Neural-network predictions for real and hypothetical materials (not first-principles results)

BiCaMg2P [P3m1, No. 156] / ML-r2SCAN+rVV10 / incompressibility K 50 GPa
NiFeSiO4 [Pnma] / ML-r2SCAN+U / incompressibility K 153 GPa